Estimates from a network trained on simulations:

[ML-r²SCAN+rVV10 with HSE06 band edges] P-3m1 Pd3P2S8(0001) on Immm LiC(112): hole barrier from Pd3P2S8 into LiC = -0.30 eV
[ML-r²SCAN] AlV6Sb in Pm-3, (100)-oriented surface: WF = 4.01 eV
[an ML model of a dielectric-dependent hybrid+SOC] junction between SrTi0.5Hf0.5O3 and Pb0.5Sr0.5HfO3, pseudomorphic on Na0.5Ag0.5SbO3(001) (remark: this method failed a lab check): hole barrier from SrHf0.5Ti0.5O3 into Sr0.5Pb0.5HfO3 = -1.08 eV
[ML-r²SCAN] spinel Ni3O4, paired Ni-on-O and O-on-Ni antisites, charge: 0: energy cost of swapping two nearby atoms = 8.20 eV
[ML-r²SCAN+rVV10] Al0.55Si0.45O1.342N0.256 glass (remark: a learned potential made the glass): modulus of elasticity in tension = 132 GPa
[ML-r²SCAN] SrLa4Si9Sn3 in I-42m: free-carrier plasma frequency = 3.21 eV
[ML-r²SCAN] Ca4YO5 in I4/mmm: predicted bandgap = 0.00 eV
[ML-r²SCAN+rVV10 with HSE06 band edges] Li (110)/X2 oxyorthosilicate-type Y2SiO5 (001) interface: barrier height ΦBn = 1.70 eV
[ML-HSE] LiBi5Se8 in C2/m: predicted bandgap = 1.06 eV
[an ML model of a dielectric-dependent hybrid+SOC] junction between LaInO3 and BaTiO3, pseudomorphic on Ba0.5Sr0.5HfO3(001) (remark: this method failed a lab check): electron barrier from LaInO3 into BaTiO3 = -1.54 eV
[ML-HSE] AlInF6 in Fm-3m: predicted bandgap = 7.62 eV
[ML-r²SCAN+rVV10] AlLaBaSe4 in P21/m: electron effective mass m* = 0.66 mₑ